Sr<sub>3</sub>P<sub>2</sub>O<sub>8</sub> (0001) on BaTe (100)
functional: ML-r²SCAN+rVV10
remark: this method failed a lab check
interfacial work of separation: 0.4 J/m²

Ge/AlAs<sub>0.5</sub>P<sub>0.5</sub> interface on Al<sub>0.625</sub>Ga<sub>0.375</sub>As(001)
functional: ML-HSE06 + spin-orbit coupling
remark: this method failed a lab check
band offset CBM(AlAs<sub>0.5</sub>P<sub>0.5</sub>) − CBM(Ge): -0.2 eV

SrHf<sub>0.25</sub>Ti<sub>0.75</sub>O<sub>3</sub>/Y<sub>0.5</sub>Bi<sub>0.5</sub>ScO<sub>3</sub> interface on SrSnO<sub>3</sub>(001)
functional: an ML model of a dielectric-dependent hybrid + spin-orbit coupling
remark: this method failed a lab check
band offset VBM(SrHf<sub>0.25</sub>Ti<sub>0.75</sub>O<sub>3</sub>) − VBM(Y<sub>0.5</sub>Bi<sub>0.5</sub>ScO<sub>3</sub>): -0.7 eV

Sc2MgZn5 [Amm2]
functional: ML-DFT-r2SCAN
shear elastic modulus: 39 GPa